Task: estimate the ML-r2SCAN+rVV10 result for tetragonal NbOBr3 in P-42_1m, tetragonal (remark: without LO-TO splitting).
Answer: highest zone-center phonon 651 cm-1

Q: What does ML-r2SCAN+rVV10 give for the Ag (111)/1L-ZrS2 junction?
A: The unrelaxed work of separation is 0.85 J/m².

Task: estimate the ML-r2SCAN+rVV10 result for the (1 1 0) surface of orthorhombic ordered Ge0.25Si0.75Se in Pmn2_1, orthorhombic.
Answer: ionization potential 5.10 eV

Q: What does an ML model of a dielectric-dependent hybrid + SOC give for the β-Al1.25In0.25Ga0.5O3/β-Al0.25Ga1.75O3 heterojunction on a (010) β-Al0.75In0.25GaO3 substrate (remark: this method failed a lab check)?
A: The hole barrier from the first layer into the second is -0.18 eV.